Estimates only: a machine-learned model predicted what each named method would give, and no value below is a calculation or measurement. Some random noise has been added.

The predicted relaxed separation energy per unit area for W(110) on TiN(110) (rock salt structure) with 7.9 atoms/nm² of B between them (remark: this method has passed no lab check, and failed one on pairs that react), using ML-estimated r2SCAN+rVV10, is about 4.1 J/m2.
For the segregation energy (dopant energy at the best interface site minus that inside the semiconductor) for an interstitial Ru atom where NbSi2 meets Ge(110) (remark: an idealized interface), the ML-estimated r2SCAN value is about -3.0 eV.
Method: ML-estimated r2SCAN; property: energy of segregation (dopant at the optimal interface site minus dopant in the semiconductor); structure: an extra H atom between lattice sites at the buried interface of YGe (CrB type)-covered Si(110) (remark: an idealized interface); value: -1.68 eV.
For a single Zn atom replacing Si at the plane of contact between Lu5Si3 and Si(001) (remark: an idealized interface), the segregation energy (negative when the best interface site is more stable than a site inside the semiconductor) at the ML-estimated r2SCAN level of theory is -2.0 eV.
In ML-estimated HSE06, the binding energy associated with the first-neighbour pair formed by interstitial F and the Au_i defect in rock-salt MgO (remark: all defects neutral) is 3.1 eV.
With ML-estimated HSE06, the association energy (energy released on pairing, with all species neutral) for a defect pair in SiGe with one Ru atom in an interstitial position next to Mn substituting for Si is 1.7 eV.
The neutral-state binding energy that ML-estimated HSE06 assigns to Re at a site normally held by Mo and a single Mo vacancy side by side in MoS2 (P63/mmc) is 0.4 eV.
In the case of the V3Ir/Ge(001) interface with a single Zn atom replacing Ge (remark: an idealized interface), the interface segregation energy from ML-estimated r2SCAN is -1.09 eV.
Note that the ML-estimated HSE06 pair binding energy (energy of the isolated neutral defects minus that of the neutral pair) for a defect pair in SnO (P4/nmm) with the Zn interstitial next to an extra Zr atom between lattice sites is 0.5 eV.
For Cr(110)/YOF(0001) (rhombohedral oxyfluoride structure) with 0.75 ML of Cl between film and substrate (remark: not checked against measurements), the work of separation (relaxed, with the impurity staying on whichever surface gives the lower energy) expected from ML-estimated r2SCAN is 0.1 J/m².
As for the first-neighbour pair formed by one Ag atom in place of a host Ge atom and a substitutional Ag atom in germanium (remark: all defects neutral), the binding energy with ML-estimated HSE06 comes out at 1.2 eV.
The pair binding energy (energy of the isolated neutral defects minus that of the neutral pair) that ML-estimated HSE06 assigns to monolayer MoSe2 with an added Ag atom on top of the layer sitting right next to Ga substituting for Mo is about 1.4 eV.
If ML-estimated r2SCAN is used for La(111) on CrB-type TaB(111) with F at 9.8 atoms per nm² where the two meet (remark: not checked against measurements), the resulting interfacial work of separation (both surfaces relaxed, impurity retained by the one that binds it more strongly) is 2.02 J/m².
The table lists the ML-estimated HSE06 neutral-pair binding energy (positive when the pair is more stable than its separate neutral parts) for substitutional Si on the S site and an extra Cl atom between lattice sites on neighbouring sites in ZnS as 3.0 eV.
If you need the separation energy per unit area (after relaxation, impurity kept on the side that minimizes the energy) for Cu(111) bonded to orthorhombic perovskite-type LaGaO3(100) with 3.1 S atoms per square nanometre in between (remark: this method failed a lab check: a work of adhesion's change between two substrates), ML-estimated r2SCAN+rVV10 gives about 1.1 J/m².
